Learned estimates of DFT results for possibly hypothetical materials

| Formula | Symmetry | System | Method | Remark | Result |
|---|---|---|---|---|---|
| Ti3Al14Tc2O31 (titanium aluminum technetium oxide) | P2/m | Al vacancy diffusion, ion charge: 3, path: the easiest | ML-r²SCAN on a learned potential's paths | - | migration barrier 2.1 eV |
| Al2LaNi3O10Sc2 (100) | P2_1 | - | ML-r2SCAN | - | work function 3.9 eV |
| largely disordered La gate electrode on Al2O3 | - | - | ML-r2SCAN | a learned potential made the glass; this method failed a lab check | effective work function 3.4 eV |
| β-Al1.25In0.25Ga0.5O3/β-Al0.5In0.25Ga1.25O3 on β-Ga2O3(010) | - | - | an ML model of a dielectric-dependent hybrid with spin–orbit coupling | this method failed a lab check | hole barrier from the first layer into the second -0.2 eV |
| MnV2O6 (manganese vanadium oxide) | C2/m | - | ML-r²SCAN+U | - | shear modulus 47 GPa |
| amorphous Ge22Se59S19 | - | - | ML-r²SCAN+D3 | a learned potential made the glass | formation energy -0.1 eV/atom |
| Ge2Sc3Se3 (130) | Cmcm | - | ML-r²SCAN+rVV10 | - | work function 4.2 eV |
| amorphous Si75Al13Nb12 oxynitride with 37% N | - | - | ML-r²SCAN+rVV10 | a learned potential made the glass | Young's modulus 133 GPa |
| PdGa2Se4 (palladium gallium selenide) | I-42d | (101) face | ML-RPBE | - | adsorption energy of N by RPBE 1.9 eV |
| Li2PtIn8 intermetallic | P4/mmm | (001) face | ML-r2SCAN | - | work function 3.9 eV |
| AlMg2Na2O12P3 | C2 | - | ML-r2SCAN | - | formation energy -2.7 eV/atom |
| Al2Ni3O18Si6 | P6/mcc | - | ML-r2SCAN | without LO-TO splitting | highest zone-center phonon frequency 1193 cm-1 |